Output of a DFT surrogate for real and hypothetical materials.

When C4H4Al2Cl6N2 (P21/c) is calculated with ML-r2SCAN+rVV10, the estimated band gap E$_{g}$ is 3.0 eV.
When Fe$_{2}$VAl (Fm$\bar{3}$m, No. 225) is calculated with ML-r2SCAN meta-GGA, the high-frequency dielectric constant is 31.